ML estimates (not calculations):

We ran ML-r2SCAN+rVV10 on CoTiO3 (R32) and found that its B0 is 209 GPa.

We ran ML-DFT (r2SCAN) on Ba2Pd4AgGa3 (P-4m2) and found that its predicted bandgap is 0.00 eV.

We ran ML-DFT (r2SCAN) on the amorphous SiO2/HfO2 interface modified by an oxide layer of 75 at.% Y and 25 at.% Nb on a cation basis (remark: a learned potential made the glass; this method failed a lab check; the HfO2 is largely crystalline) and found that its ΔVth is -0.284 V.

We ran ML-DFT (r2SCAN) on Er2Pt/SiGe(110) and found that its interfacial energy σ is -0.19 J m-2.